Surrogate-model predictions for possibly hypothetical materials (not first-principles results)

monocalcium silicate(10-1) slab (space group P-1); ML-r2SCAN; IP 6.12 eV
TiSiTe4(010) slab (space group Cmc21); ML-r2SCAN+rVV10; IP 4.74 eV
Zn3BeS4(110) slab (space group P-43m); ML-r2SCAN+rVV10; IP 6.48 eV
TiO2 (space group Pbcn), (110) surface; ML-r2SCAN+U; IP 7.75 eV
Cu2MgSc2Te5(101) slab (space group C2221); ML-r2SCAN+rVV10; IP 5.02 eV
BaNdNb2O3N3(100) slab (space group Pmc21); ML-r2SCAN (remark: 4f levels left out); IP 3.21 eV
CuIn5Te4S4 (space group P-42m), (001) surface; ML-r2SCAN; IP 5.76 eV
CsYBeSe3(001) slab (space group Cmcm); ML-r2SCAN+rVV10; IP 4.71 eV
Cd8Ga8AsP7S8(1-11) slab (space group P1); ML-r2SCAN+rVV10; IP 5.78 eV
NiNbO4(010) slab (space group P-1); ML-r2SCAN+rVV10; IP 6.94 eV
InGeSiP (space group Cc), (010) surface; ML-r2SCAN+rVV10; IP 5.19 eV
Br2O5 (space group Amm2), (011) surface; ML-r2SCAN; IP 8.19 eV
ordered In0.25Ga0.75N(11-1) slab (space group Cm); ML-r2SCAN; IP 5.63 eV
CoSnF7 (space group P21/c), (010) surface; ML-r2SCAN; IP 9.74 eV
Ag3Ga3Te2O12(110) slab (space group Ia-3d); ML-r2SCAN; IP 5.71 eV
CaN2I2(20-1) slab (space group C2/m); ML-r2SCAN+rVV10; IP 6.84 eV
YTiO3(100) slab (space group Pnma); ML-r2SCAN+rVV10; IP 3.09 eV
Sr2Be8C5(103) slab (space group I4/mmm); ML-r2SCAN; IP 2.82 eV
YAP (yttrium monoaluminate), (001) surface plane; ML-r2SCAN+rVV10; IP 6.45 eV
ZrRhBi(100) slab (space group F-43m); ML-r2SCAN; IP 3.63 eV
C22H16O2 (space group Pc), (13-2) surface; ML-r2SCAN+rVV10; IP 5.17 eV
Sb2P9(001) slab (space group C2/c); ML-r2SCAN; IP 5.21 eV
Cs3TaTe4 (space group I-43m), (211) surface; ML-r2SCAN+rVV10; IP 4.16 eV
C7H8O5(10-2) slab (space group C2/c); ML-r2SCAN; IP 6.09 eV